Estimated by a model fitted to DFT

surrogate r2SCAN predicts that interstitial Co diffusion in BN [F-43m] (zinc-blende, charge +2) has a migration barrier of 1.58 eV. estimated HSE06 predicts that a H_Si substitution beside an Ag_Si substitution in diamond cubic Si has a binding energy of the neutral pair of 1.96 eV. ML-HSE06 gives Co_Si bound to a nearest-neighbour Si vacancy with charge +3 in SiC (3C) a migration barrier of 6.33 eV. ML-estimated HSE06 gives Mn on Ga's site next to interstitial Ni in monoclinic Ga2O3 (remark: shallow levels aren't counted) a +3/+2 transition level relative to the CBM (downward) of 3.47 eV. ML-HSE06 predicts that a complex of chlorine in place of one arsenic atom and a gallium vacancy in ZB GaAs (remark: shallow levels aren't counted) has a transition level below conduction band (+1/0) of 1.25 eV. surrogate r2SCAN predicts that interstitial vanadium diffusion in zinc-blende gallium(III) phosphide (q=+1) has a migration barrier of 1.02 eV. ML-estimated HSE06 gives the nearest-neighbour pair of substitutional Sc on the Zr site and B on the Zr sublattice in monoclinic ZrO2 a binding energy (positive if they attract) (B_Zr(-1) + Sc_Zr(-1) → B_Zr–Sc_Zr(-2)) of 0.01 eV. estimated HSE06 gives interstitial Cl beside Cd replacing a B atom in zinc-blende BAs (remark: shallow levels aren't counted) an energy of the -1/-2 transition above the valence band top of 1.6 eV. ML-estimated HSE06 predicts that the Ca_Si-Se_N pair in Si2N2O [Cmc21] has a Fermi-level-dependent binding energy at mid-gap of 2.16 eV. surrogate HSE06 gives a nearest-neighbor pair of a Zr atom at an interstitial site and Li at a Hf site in HfZrO4 [Pc] (an ordered alloy) a binding energy evaluated at mid-gap of 3.98 eV. ML-predicted HSE06 gives the nearest-neighbour configuration of one Se atom in place of a host O atom and one Zr atom in place of a host Hf atom in ferroelectric orthorhombic HfO2 a fixed-charge binding energy (q = 0) of 0.04 eV. surrogate HSE06 predicts that Ba on Si's site next to interstitial F in α-quartz SiO2 has a pair binding energy (Ba_Si(-2) + F_i(-1) → Ba_Si–F_i(-3)) of -0.48 eV. ML-estimated HSE06 predicts that Hf on Sn's site next to interstitial Li in rutile SnO2 has a binding energy (positive if they attract) (between neutral defects) of 0.1 eV. surrogate HSE06 gives the first-neighbour pair formed by the Mn_i defect and F at a site normally held by O in α-Al2O3 a binding energy (positive if they attract) (F_O(+1) + Mn_i(0) → F_O–Mn_i(+1)) of 0.34 eV. ML-HSE06 predicts that a Sr_Ge substitution paired with a Be interstitial in zinc-blende SiGe [F-43m] (an ordered alloy) has a binding energy at E_F = the valence band's top of 0.79 eV. estimated HSE06 gives the Mn_Al-Fe_i pair in wurtzite AlN [P63mc] (remark: shallow levels aren't counted) a location of ε(+3/+2) above the valence band edge of 0.08 eV. ML-HSE06 predicts that the interstitial Sb atom in the -1 charge state in In2O3 (bixbyite) has an energy barrier for diffusion (excluding formation) of 1.23 eV. ML-HSE06 gives the N_O-Co_i pair in alpha-quartz GeO2 (remark: shallow levels aren't counted) a transition level above valence band (+2/+1) of 1.61 eV. ML-HSE06 predicts that a complex of a Nb atom occupying a La site and an O_i interstitial in hexagonal La2O3 has a fixed-charge binding energy for Nb_La(-1) + O_i(-2) → Nb_La–O_i(-3) of 0.41 eV. surrogate HSE06 predicts that interstitial Be next to interstitial Na in zincite (ZnO) has a complex binding energy, Be_i(+2) + Na_i(+1) → Be_i–Na_i(+3) of -0.84 eV. surrogate HSE06 gives P on N's site next to interstitial O in wurtzite GaN a binding energy in the neutral charge state of 0.3 eV. ML-HSE06 gives Ti in place of one Ce atom paired with interstitial Cu in fluorite CeO2 a charge-conserving binding energy for Ti_Ce(-1) + Cu_i(+1) → Ti_Ce–Cu_i(0) of 1.11 eV. surrogate r2SCAN predicts that Hf in interstitial configuration in the +4 charge state in LaAlO3 [R-3c] (rhombohedral) has a long-range migration barrier of 2.82 eV. ML-predicted HSE06 gives the Cl_C-H_i pair in cubic diamond (C) a binding energy, neutral complex from neutral partners of 3.66 eV.